{"compound": "non-crystalline Ge10Se46Te44", "method": "ML-r²SCAN+rVV10", "remark": "a learned potential made the glass", "formation energy [eV/atom]": 0.01}
{"compound": "amorphous Si90Zr10 oxynitride with 50% N", "method": "ML-r²SCAN+rVV10", "remark": "a learned potential made the glass", "formation energy [eV/atom]": -1.97}
{"compound": "a-Co36Fe37Ta9Zr18", "method": "ML-r2SCAN", "remark": "a learned potential made the glass", "formation energy [eV/atom]": 0.02}
{"compound": "amorphous Sb23Se74S3", "method": "ML-r²SCAN+rVV10", "remark": "a learned potential made the glass", "formation energy [eV/atom]": -0.04}
{"compound": "non-crystalline N8Ni92", "method": "ML-r2SCAN", "remark": "a learned potential made the glass", "formation energy [eV/atom]": 0.16}
{"compound": "amorphous Mg78Ga12Al10 oxide", "method": "ML-r²SCAN+rVV10", "remark": "a learned potential made the glass", "formation energy [eV/atom]": -2.78}
{"compound": "a-Co50Fe45Hf5", "method": "ML-r2SCAN", "remark": "a learned potential made the glass", "formation energy [eV/atom]": 0.03}
{"compound": "non-crystalline Ag58Mg20Te22", "method": "ML-r²SCAN+rVV10", "remark": "a learned potential made the glass", "formation energy [eV/atom]": -0.18}